Estimates, from a fitted model

Columns: ML-estimated Debye temperature [kelvin]; ML-estimated linear thermal expansivity [10⁻⁶/K]; ML-estimated enthalpy of formation [eV per atom]; ML-estimated compression modulus [GPa]; ML-estimated room-temperature thermal conductivity [W/(cm K)]
NbAlB2 773, 7.8, -0.59, 200, 0.397
BaAsTe 182, 14.9, -1.26, 32, 0.0097
ZrRhP 441, 8.8, -1.36, 200, 0.082
WAs 368, 8.2, -0.11, 200, 0.108
Mn3Al0.95Ag0.05C 469, 13.1, -0.21, 140, 0.072
Nd0.88Y0.12 162, 12.6, -0.05, 33, 0.096
LaNa3 157, 40.9, 0.05, 11, 0.237
LaSi2Rh 345, 11.1, -0.94, 120, 0.192
Li0.12Na0.48CoO2 403, 15.6, -1.47, 90, 0.055
La2P12Ir4Au 364, 7.9, -0.82, 150, 0.0458
KAl9S2 414, 15.7, -0.39, 62, 0.138
LaSr0.4Ba0.6NiO4 365, 13.3, -2.69, 120, 0.0336
Li2BaPb0.75Ge0.25 200, 23.4, -0.48, 27, 0.0094
PdBPt 260, 8.7, -0.29, 210, 0.362
Si3ReW4 363, 7.4, -0.22, 290, 0.120
ZrRhGe 360, 10.0, -1.00, 170, 0.101